Estimates for ideal, clean interfaces

| formula | method | remark | work of separation [J/m²] |
|---|---|---|---|
| cubic TiIr$_{3}$(110)/cubic ruthenium aluminide (100) | estimated r2SCAN+rVV10 | - | 5.05 |
| β-W(100)/PbFCl-type barium hydride bromide (001) | estimated r2SCAN+rVV10 | this method failed a lab check: work of separation | 0.7 |